## YAu2ZnW2 in P-3m1
ML-r2SCAN meta-GGA results
volume: 18.3 Å³ per atom

## CsV₂SbO₈ in Pnma
ML-r²SCAN + SOC results
conduction spin splitting: 0.0 meV